Machine-learning estimates, not calculations

Within surrogate r2SCAN+rVV10, P63/mmc TlInS2(10-12) on F-43m AlP(110) is found to have a work of separation of 0.99 J m-2. a Co$_2$AlSi$_2$(0001) [P-3m1]/CuInS$_2$(110) [I-42d] stack was studied in surrogate r2SCAN+rVV10 (remark: this method failed a lab check: work of separation), where its work of separation equals 1.14 J m-2. F-43m BN(110) on Pnma CaTiO3(100) was studied in surrogate r2SCAN+rVV10, where its work of separation equals 1.05 J m-2. Within surrogate r2SCAN+rVV10, a Sr(0001) [P6$_3$/mmc]/BN(0001) [P6$_3$/mmc] stack (remark: this method failed a lab check: work of separation) is found to have a work of separation of 0.36 J m-2. Fddd SrN6(001) on P-3m1 MgI2(0001) was studied in surrogate r2SCAN+rVV10, where its work of separation equals 0.14 J m-2. Within surrogate r2SCAN+rVV10, Pnma NiGe(011) on C2/m Hf2Te(100) is found to have a work of separation of 1.9 J m-2. Within surrogate r2SCAN+rVV10, a GaBO$_3$(10-11) [R-3c]/CdTe(110) [F-43m] stack is found to have a work of separation of 0.42 J m-2. a Pt$_3$Ge(112) [I4/mcm]/Sr$_2$B$_2$O$_5$(001) [P2$_1$/c] stack was studied in surrogate r2SCAN+rVV10 (remark: this method failed a lab check: work of separation), where its work of separation equals 1.23 J m-2. Within surrogate r2SCAN+rVV10, a Be(10-11) [P6$_3$/mmc]/CaMoO$_4$(101) [I4$_1$/a] stack (remark: this method failed a lab check: work of separation) is found to have a work of separation of 0.81 J m-2. a Ta$_2$Se(001) [P4/nmm]/CuRhO$_2$(01-12) [R-3m] stack was studied in surrogate r2SCAN+rVV10 (remark: this method failed a lab check: work of separation), where its work of separation equals 0.79 J m-2. P63/mmc Ti2GaN(0001) on F-43m TiPtGe(110) was studied in surrogate r2SCAN+rVV10 (remark: this method failed a lab check: work of separation), where its work of separation equals 4.4 J m-2. a Nb$_3$Si(100) [P4$_2$/n]/MoSi$_2$(001) [I4/mmm] stack was studied in surrogate r2SCAN+rVV10, where its work of separation equals 3.72 J m-2. a CoSn$_2$(101) [I4/mcm]/Cu$_2$CdSiSe$_4$(010) [Pmn2$_1$] stack was studied in surrogate r2SCAN+rVV10 (remark: this method failed a lab check: work of separation), where its work of separation equals 0.68 J m-2. Within surrogate r2SCAN+rVV10, I4/mcm CuAl2(110) on Im-3m Li(110) is found to have a work of separation of 1.91 J m-2. a Bi$_2$Te$_2$Se(0001) [R-3m]/Ba$_4$Sb$_2$O(001) [I4/mmm] stack was studied in surrogate r2SCAN+rVV10, where its work of separation equals 0.44 J m-2. a SrTl(110) [Pm-3m]/SrHg(110) [Pm-3m] stack was studied in surrogate r2SCAN+rVV10, where its work of separation equals 1.4 J m-2.